Task: estimate the ML-DFT (r2SCAN) result for F6LiPdTl in P42nm.
Answer: bulk modulus B_0 64 GPa

Q: What does ML-DFT (r2SCAN) give for the (112) surface of CdGaAlGeAs4 in P2221?
A: The ionization potential is 5.3 eV.

Q: What does ML-DFT (r2SCAN) give for HfO13Pa2Pb4 in I4mm?
A: The electronic contribution to the dielectric constant from r2SCAN is 5.7.

Task: estimate the ML-r2SCAN+rVV10 result for amorphous B36P31Li19Al14 oxide (remark: a learned potential made the glass).
Answer: mass density ρ_m 2.3 g/cm³

Task: estimate the ML-r2SCAN+rVV10 with HSE06 band edges result for Pm-3m CsBr(110) on Fm-3m BaF2(111).
Answer: valence band offset of CsBr with respect to BaF2 2.7 eV

Task: estimate the ML-r2SCAN+rVV10 result for Cl2I2Ta in Immm.
Answer: electron effective mass m* 2.1 m_e

Task: estimate the ML-DFT (r2SCAN) result for K4O4Ti in P-1.
Answer: shear modulus μ 15 GPa

Task: estimate the ML-r2SCAN+rVV10 result for amorphous Si69Al31 oxynitride with 21% N (remark: a learned potential made the glass).
Answer: modulus of elasticity in tension 118 GPa

Task: estimate the ML-DFT (r2SCAN) result for a-SiO2 with an In3La metal gate (remark: a learned potential made the glass).
Answer: unrelaxed interfacial separation energy per unit area 1.0 J m⁻²

Q: What does ML-DFT (r2SCAN) give for Pa2HfO7 in R-3m?
A: The electron effective mass m* is 7 m_e.

Task: estimate the ML-DFT (r2SCAN) result for AlS2Zr6 in Pnnm.
Answer: formation energy per atom -0.9 eV/atom

Task: estimate the ML-DFT (r2SCAN) result for the (001) surface of InZn in C2/m.
Answer: work function φ 4.1 eV

Task: estimate the ML-hybrid DFT (HSE06) result for Ba vacancy in Ba2HfO4 in I4/mmm (remark: further charges may be stable).
Answer: trap level E_t − E_v (0/1−) 0.7 eV

Q: What does ML-DFT (r2SCAN) give for Al5Pd4Sr2 in Pnma?
A: The estimated electronic band gap is 0.0 eV.

Q: What does ML-r2SCAN+U+rVV10 give for Br4CoKNa in P21/m?
A: The hole effective mass m_p* is 4 m_e.

Q: What does an ML model of the study of adsorption in HSE06 (starting from r2SCAN's structures) give for the (312) BaCuP2Zn surface in C2/m?
A: The adsorption energy E_ads of H at the HSE06 level is -0.4 eV.

Q: What does ML-r2SCAN+rVV10 give for a Pm-3m Cu3Au (111)/P3121 IrGe4 (0001) stack (remark: this method failed a lab check)?
A: The work of separation (WoS) is 2.5 J m⁻².

Task: estimate the ML-DFT (r2SCAN) result for the (101) surface of LaIn4O in Cmcm.
Answer: surface energy γ 0.5 J m⁻²

Q: What does ML-DFT (r2SCAN) give for the (11-1) O4ScTa surface in P2/c?
A: The surface energy γ is 1.1 J m⁻².

Q: What does ML-DFT-LDA give for the (0001) NbSiZr surface in P-62m?
A: The surface energy γ is 2.6 J m⁻².

Q: What does ML-DFT (r2SCAN) give for Na23Nb8O32 in Cm?
A: The electron effective mass m* is 13 m_e.

Task: estimate the ML model of the study of adsorption in HSE06 (starting from r2SCAN's structures) result for the (110) Se2Sn surface in Fdd2.
Answer: ΔE_ads(CO) at the HSE06 level -0.1 eV

Q: What does ML-DFT (PBEsol) give for the (010) B6Mg2Ni surface in Pbam?
A: The work function φ is 4.2 eV.

Q: What does ML-hybrid DFT (HSE06) give for Gd8O24Ti3Zr3 in P-1?
A: The optical dielectric constant is 4.5.